These calculated values have been blurred a little, so none is exact

Crystal; Symmetry; System; Theory; Remark; Result
HfZrO4; Pc; W at a Hf site paired with an O_i interstitial, an ordered alloy; approximate HSE06; -; thermodynamic charge transition level (0/-1) from the valence band 3.97 eV
alpha-Al2O3; R-3c; Mg on Al's site next to a vacancy of Al; approximate HSE06; "Mg_Al–v_Al(+2) can rearrange into a lower defect; the host may rearrange around Mg_Al–v_Al(+2); Mg_Al–v_Al can rearrange into a lower defect; v_Al(+2) can rearrange into a lower defect; the host may rearrange around v_Al(+2); v_Al can rearrange into a lower defect"; fixed-charge binding energy for Mg_Al(0) + v_Al(+2) → Mg_Al–v_Al(+2) 0.96 eV
monoclinic HfO2; P21/c; Al substituting for Hf and Sr on the Hf sublattice on neighbouring sites; approximate HSE06; "the host may rearrange around Al_Hf–Sr_Hf(0); the host may rearrange around Sr_Hf(0)"; binding energy of the pair in charge state 0 1.86 eV
zinc-blende BAs; -; -4 state of Zn_B with a neighbouring V_B; approximate r2SCAN; "The guest and the vacancy have formal charges of one sign, so they may repel, and be kept together only by the definition; In r2SCAN a form with the empty site further from the guest, or the host further rearranged, lies up to 0.2 eV below the lowest compact form; The r2SCAN search in 216 sites also met a path whose top is at only about 3.1 eV"; migration barrier (in all three dimensions) 3.05 eV
SrTiO3; -; La interstitial, q = +3, tetragonal; approximate HSE06; In r2SCAN a form with the displaced host atom further from the guest, or the host further rearranged, lies up to 0.8 eV below the lowest compact form; migration barrier (in all three dimensions) 1.65 eV
bixbyite In2O3; -; Mo_In-N_O complex; approximate HSE06; -; binding energy when E_F lies at the conduction band's bottom 1.01 eV
silicon; -; F_i interstitial beside Pt substituting for Si; approximate HSE06; -; reaction energy gain for Pt_Si(0) + F_i(+1) → Pt_Si–F_i(+1) 1.06 eV
cubic Y2O3; Ia-3; nearest-neighbor pair of a vacant O site and F at an O site; approximate HSE06; -; binding energy associated with F_O(+1) + v_O(+1) → F_O–v_O(+2) -0.27 eV
crystalline InGaZnO4, with Ga and Zn ordered in rows; -; Ga_Zn-O_i pair; approximate HSE06; -; (+1/-1) level measured from the valence band maximum 2.25 eV
2H-MoS2; -; Se replacing a S atom paired with interstitial H; approximate HSE06; -; binding energy for E_F pinned at the conduction band's bottom -0.07 eV
4H-SiC; -; chlorine substituting for carbon paired with vanadium substituting for silicon; approximate HSE06; -; (+2/+1) thermodynamic transition level above the valence band edge 2.14 eV
2H-WSe2; -; complex of a vacant W site and the N-on-Se substitution at nearest-neighbour separation; approximate HSE06; -; transition level above valence band (-1/-2) 1.05 eV
α-quartz SiO2; -; complex of germanium on the silicon site and a missing oxygen atom; approximate HSE06; -; ε(0/-1) above the valence band maximum 6.63 eV
Ga2O3; -; Zn interstitial carrying total charge +2, β-phase; approximate r2SCAN; -; migration barrier (along [0 1 0]) 0.67 eV
monoclinic ZrO2; P21/c; complex of Ti at a site normally held by Zr and substitutional C on the O site at nearest-neighbour separation; approximate HSE06; -; pair binding energy at total charge -2 0.28 eV
wurtzite GaN; P63mc; boron on the gallium site beside arsenic substituting for nitrogen; approximate HSE06; As_N–B_Ga(+4) may not be converged; binding energy (positive if they attract) (As_N(+1) + B_Ga(+1) + 2 h⁺ → As_N–B_Ga(+4)) 1.72 eV